Estimated by a model fitted to DFT

Formula & Theory & Remark & Result \\
\hline
cubic TmAu (111) on trigonal BaMg$_2$P$_2$ (10-11) & ML-r²SCAN+rVV10 & this method failed a lab check: work of separation & ideal work of separation (W$_{sep}$) 1.3 J m⁻² \\
cubic MgAl$_2$O$_4$ (111) on trigonal MgAl$_2$C$_2$ (0001) & ML-r²SCAN+rVV10 & - & ideal work of separation (W$_{sep}$) 2 J m⁻² \\
β-Ta$_2$N (11-2-1) on hexagonal PdTe (0001) & ML-r²SCAN+rVV10 & - & ideal work of separation (W$_{sep}$) 3.1 J m⁻² \\
orthorhombic Y$_4$C$_5$ (010) on CsCl-type HoHg (110) & ML-r²SCAN+rVV10 & - & ideal work of separation (W$_{sep}$) 2.4 J m⁻² \\
Ir(001) on Nb-ended NbB2(0001) (aluminium diboride structure) & ML-r²SCAN+rVV10 & this method has passed no lab check, and failed one on pairs that react & separation work 7.2 J m⁻² \\
I4/mcm CoSn2(100) on Pm-3m TiRu(111) & ML-r²SCAN+rVV10 & - & ideal work of separation (W$_{sep}$) 3.7 J m⁻² \\
Cu3Au(111) on Ti2N(110) (anti-rutile structure) & ML-r²SCAN+rVV10 & this method has passed no lab check, and failed one on pairs that react & separation work 3.2 J m⁻² \\
orthorhombic RuSb$_2$ (010) on trigonal CaMg$_2$Sb$_2$ (0001) & ML-r²SCAN+rVV10 & - & ideal work of separation (W$_{sep}$) 0.6 J m⁻² \\
pyrite-type PdAs$_2$ (110) on bcc Na (110) & ML-r²SCAN+rVV10 & - & ideal work of separation (W$_{sep}$) 1.3 J m⁻² \\
cubic NiAl (110) on hexagonal Nb$_3$Se$_4$ (10-10) & ML-r²SCAN+rVV10 & - & ideal work of separation (W$_{sep}$) 1.4 J m⁻² \\
cubic LaNi$_2$ (100) on cubic K$_2$SnCl$_6$ (100) & ML-r²SCAN+rVV10 & this method failed a lab check: work of separation & ideal work of separation (W$_{sep}$) 2.1 J m⁻² \\
α-Al (111) on hexagonal Co (10-11) & ML-r²SCAN+rVV10 & - & ideal work of separation (W$_{sep}$) 4.1 J m⁻² \\
α-W (100) on tetragonal FeNi (001) & ML-r²SCAN+rVV10 & - & ideal work of separation (W$_{sep}$) 5.2 J m⁻² \\
R-3m RbSmO2(0001) on P63/mmc MoS2(0001) & ML-r²SCAN+rVV10 & - & ideal work of separation (W$_{sep}$) 0.3 J m⁻² \\
trigonal Ti$_6$O (0001) on 413 MAX phase AlTi$_4$N$_3$ (0001) & ML-r²SCAN+rVV10 & - & ideal work of separation (W$_{sep}$) 4.8 J m⁻² \\
bcc Mo (100) on tetragonal BaTiO$_3$ (100) & ML-r²SCAN+rVV10 & this method failed a lab check: work of separation & ideal work of separation (W$_{sep}$) 2.7 J m⁻² \\
Pmc21 AlInN2(010) [wurtzite (10-10)] on P-3m1 HfSe2(0001) & ML-r²SCAN+rVV10 & - & ideal work of separation (W$_{sep}$) 0.5 J m⁻² \\
hexagonal Zn (0001) on NaTl-type LiGa (110) & ML-r²SCAN+rVV10 & - & ideal work of separation (W$_{sep}$) 1.4 J m⁻² \\
β-W (111) on rhombohedral Pt$_2$Te$_3$ (0001) & ML-r²SCAN+rVV10 & - & ideal work of separation (W$_{sep}$) 2.8 J m⁻² \\
P63/mmc PtSb(10-10) on P63/mmc Nb2AlC(0001) & ML-r²SCAN+rVV10 & - & ideal work of separation (W$_{sep}$) 3.4 J m⁻² \\
L21 Co$_2$MnAl (100) on cubic InP (110) & ML-r²SCAN+rVV10 & this method failed a lab check: work of separation & ideal work of separation (W$_{sep}$) 2.4 J m⁻² \\
Ca(111) on Sn-ended Zr2SnC(0001) (211 MAX structure) & ML-r²SCAN+rVV10 & this method has passed no lab check, and failed one on pairs that react & separation work 2.4 J m⁻² \\
monoclinic ScNbO$_4$ (010) on chalcopyrite CuBS$_2$ (101) & ML-r²SCAN+rVV10 & - & ideal work of separation (W$_{sep}$) 0.9 J m⁻² \\
P4/mmm SrNb4O6(001) on R-3m LaCuO2(01-12) & ML-r²SCAN+rVV10 & this method failed a lab check: work of separation & ideal work of separation (W$_{sep}$) 1 J m⁻² \\
monoclinic MoO$_2$ (100) on orthorhombic PtF$_4$ (100) & ML-r²SCAN+rVV10 & this method failed a lab check: work of separation & ideal work of separation (W$_{sep}$) 2.9 J m⁻² \\
cubic V$_3$Sb (100) on cubic SrF$_2$ (111) & ML-r²SCAN+rVV10 & this method failed a lab check: work of separation & ideal work of separation (W$_{sep}$) 0.8 J m⁻² \\
R-3m Sb(01-15) on P-6m2 WC(11-20) & ML-r²SCAN+rVV10 & - & ideal work of separation (W$_{sep}$) 2.2 J m⁻² \\
Fm-3m Pd(110) on Pnma Ru4Si3(001) & ML-r²SCAN+rVV10 & - & ideal work of separation (W$_{sep}$) 4 J m⁻² \\
film of LaSe(100) on Rb2PtCl6(100) & ML-r²SCAN+rVV10 & this method failed a lab check: work of separation & ideal work of separation (W$_{sep}$) 0.4 J m⁻² \\
marcasite-type CuSe$_2$ (010) on rhombohedral CdCl$_2$ (0001) & ML-r²SCAN+rVV10 & this method failed a lab check: work of separation & ideal work of separation (W$_{sep}$) 0.2 J m⁻² \\
rhombohedral SnSb$_2$Te$_4$ (0001) on monoclinic BiVO$_4$ (010) & ML-r²SCAN+rVV10 & - & ideal work of separation (W$_{sep}$) 0.3 J m⁻² \\
CsCl-type SmRh (111) on orthorhombic Zr$_3$AlN (001) & ML-r²SCAN+rVV10 & - & ideal work of separation (W$_{sep}$) 3.3 J m⁻² \\